Surrogate-model predictions

Within ML-predicted hybrid DFT (HSE06), a B(C)-Cu(i) pair in 4H-silicon carbide [P63mc] (remark: shallow levels aren't counted) is found to have a transition level above valence band (+1/0) of 0.26 eV.
A Sr(Ti)-Cl(i) pair in anatase titania was studied in estimated hybrid DFT (HSE06) (remark: shallow levels aren't counted), where its transition level above valence band (-2/-3) equals 3.38 eV.
Re on Hf's site next to interstitial O in monoclinic HfO2 [P21/c] was studied in ML-estimated hybrid DFT (HSE06) (remark: shallow levels aren't counted), where its transition level above valence band (-3/-4) equals 5.51 eV.
Within estimated hybrid DFT (HSE06), a C(La)-Ga(La) pair in A-lanthana (remark: shallow levels aren't counted) is found to have a transition level above valence band (+4/+3) of 0.35 eV.
Within ML-predicted hybrid DFT (HSE06), Sr on Zr's site next to interstitial Li in monoclinic ZrO2 [P21/c] (remark: shallow levels aren't counted) is found to have a transition level above valence band (+1/-1) of 1.16 eV.
Nb on Si's site next to P on Si's site in α-quartz SiO2 [P3221] was studied in ML-hybrid DFT (HSE06) (remark: shallow levels aren't counted), where its transition level above valence band (+2/+1) equals 3.37 eV.
Within ML-predicted hybrid DFT (HSE06), a Re(Ga)-Cu(i) pair in wurtzite gallium(III) nitride [P63mc] (remark: shallow levels aren't counted) is found to have a transition level above valence band (+2/+1) of 1.94 eV.
Within surrogate hybrid DFT (HSE06), a N(O)-V(O) pair in ceria (cerium dioxide) [Fm-3m] (remark: shallow levels aren't counted) is found to have a transition level above valence band (+8/+7) of 0.14 eV.
Interstitial Co next to interstitial N in bixbyite In2O3 [Ia-3] was studied in estimated hybrid DFT (HSE06) (remark: shallow levels aren't counted), where its transition level above valence band (+2/+1) equals 1.53 eV.
Within surrogate hybrid DFT (HSE06), a Ca(Al)-Li(i) pair in wurtzite aluminum nitride (remark: shallow levels aren't counted) is found to have a transition level above valence band (+2/+1) of 0.04 eV.
Within surrogate hybrid DFT (HSE06), As on Zr's site next to Re on Zr's site in HfZrO4 [Pc] (an ordered alloy) (remark: shallow levels aren't counted) is found to have a transition level above valence band (-2/-4) of 4.82 eV.
Within ML-predicted hybrid DFT (HSE06), a V(O)-Cu(i) pair in sapphire (aluminum oxide) (remark: shallow levels aren't counted) is found to have a transition level above valence band (+3/+2) of 2.77 eV.
A Si(Ga)-Sr(Ga) pair in IGZO [P2/m] (ordered alloy) was studied in ML-hybrid DFT (HSE06) (remark: shallow levels aren't counted), where its transition level above valence band (+2/+1) equals 0.14 eV.
Within ML-hybrid DFT (HSE06), a La(Ga)-Cu(i) pair in β-gallium(III) oxide (remark: shallow levels aren't counted) is found to have a transition level above valence band (+1/-1) of 4.06 eV.
Within ML-hybrid DFT (HSE06), Zn on Si's site next to interstitial Cl in diamond cubic Si [Fd-3m] (remark: shallow levels aren't counted) is found to have a transition level above valence band (0/-1) of 0.48 eV.
Within ML-hybrid DFT (HSE06), a Zr(Y)-Li(i) pair in cubic yttria (remark: shallow levels aren't counted) is found to have a transition level above valence band (+2/+1) of 4.81 eV.